ML estimates for materials that may not exist

[ML-DFT-r2SCAN] TmMnGe(101) [Pnma]: E_ads(N) from r2SCAN = -1.93 eV